AsBa₂Cd₂OSb (space group I4mm, #107) was studied in ML-r2SCAN+rVV10 and r2SCAN, where its hole polaron stabilization energy equals 23 meV.
Within ML-r2SCAN+rVV10 and r2SCAN, HfMo₂O₈ (space group P3̄m1, #164) is found to have a hole polaron stabilization energy of 369 meV.